Q: What does ML-r²SCAN+rVV10 give for amorphous 39.6La<sub>2</sub>O<sub>3</sub>-50.7SiO<sub>2</sub>-9.7Y<sub>2</sub>O<sub>3</sub> (mol%) (remark: a learned potential made the glass)?
A: The mass density ρ<sub>m</sub> is 5.12 g/cm3.

Q: What does ML-r²SCAN+rVV10 give for amorphous Ge<sub>14</sub>Te<sub>55</sub>S<sub>31</sub> (remark: a learned potential made the glass)?
A: The mass density ρ<sub>m</sub> is 4.62 g/cm3.

Q: What does ML-r²SCAN+rVV10 give for amorphous Ta17Se50Te33 (remark: a learned potential made the glass)?
A: The mass density ρ<sub>m</sub> is 5.77 g/cm3.

Q: What does ML-r²SCAN+rVV10 give for amorphous 67ZrO<sub>2</sub>-33MgO (mol%) (remark: a learned potential made the glass)?
A: The mass density ρ<sub>m</sub> is 4.89 g/cm3.